These notes report only estimates from a machine-learned model of what the named methods would give, not calculations or measurements. Some random noise has been added.

In this work, the work of separation (relaxed, with the impurity staying on whichever surface gives the lower energy) for ZrO2(001) (baddeleyite structure) covered first with O at 1/3 monolayer coverage and then with In(101) (remark: not checked against measurements) at the ML-r2SCAN level is 1.1 J/m2.
For a vacant Si site and a single Mn atom replacing Si side by side in orthorhombic Si2N2O, the ML-HSE06 defect-pair binding energy (all species neutral, positive for attraction) is about 3.35 eV.
Estimated relaxed work of adhesion for Pd(111)/rutile-type IrO2(110) with N impurities at 3.8e14 cm⁻² between film and substrate (remark: this method has passed no lab check, and failed one on pairs that react) (ML-r2SCAN+rVV10): 2.0 J/m².
Using ML-HSE06, we find that the binding energy for the 1NN complex of Mg substituting for W with La occupying one W site in monolayer WS2 (remark: all defects neutral) is about 1.22 eV.
The predicted association energy (energy released on pairing, with all species neutral) for the C_Al substitutional defect directly beside Bi occupying one As site in zinc-blende AlAs, using ML-HSE06, is 0.86 eV.
Using ML-HSE06, we find that the interstitial-to-cluster binding energy for O at an interstitial site bound to a monovacancy with two Se substituted in its first shell in Ge (Fd-3m) (remark: all defects neutral) is 2.2 eV.
Property: interfacial work of separation; system: TaSi2(10-11) (C40 structure) coated with Sb(0001), with a sheet density of 3.4e14 O atoms per cm² at the boundary (remark: not checked against measurements); ML-r2SCAN value: 0.6 J/m².
For a single Mn interstitial at the interface between TiCu2Al (relaxed from COD 1541231) and Si(111) (remark: an idealized interface), we find the ML-r2SCAN interfacial segregation energy (energy at the preferred interface site, taking the semiconductor interior as zero) to be -2.35 eV.
Note on the nearest-neighbour pair of interstitial vanadium and substitutional Sb on the Si site in silicon: pair stabilization energy (energy saved by combining two neutral defects into a neutral complex) with ML-HSE06 is 0.39 eV.
The ML-r2SCAN+rVV10 separation energy per unit area (after relaxation, impurity kept on the side that minimizes the energy) for Al2O3(100) (β-gallia structure) covered first with 12.3 atoms/nm² of C and then with Ni(111) (remark: this method failed a lab check: a work of adhesion's change between two substrates) is 0.2 J/m².
Within the ML-HSE06 approximation, the pair binding energy for BeO (P63mc) containing substitutional Nb on the Be site and a single vanadium interstitial as nearest neighbours (remark: all defects neutral) takes the value -0.1 eV.
For H substituting for O next to substitutional Mn on the Ge site in GeO2 (P42/mnm), the ML-HSE06 pair binding energy (energy of the isolated neutral defects minus that of the neutral pair) is about 0.9 eV.
[ML-r2SCAN] The segregation energy (final minus initial energy as the dopant leaves the semiconductor interior for the best interface site) for substitutional Zn on the Si site at the Si(111) face beneath a layer of ZrMo2 (remark: an idealized interface) is -2.0 eV.
Turning to Cu(111) on orthorhombic perovskite-type LaGaO3(100) with 0.55 ML of Mn where the two meet (remark: not checked against measurements), the ML-r2SCAN relaxed adhesion energy (work per area to split the interface, minimized over which surface keeps the impurity) amounts to 2.1 J/m².
In the case of substitutional Re on the Si site adjacent to interstitial C in Si, the defect binding energy (pair and separate parts all uncharged, positive means bound) from ML-HSE06 is 2.46 eV.
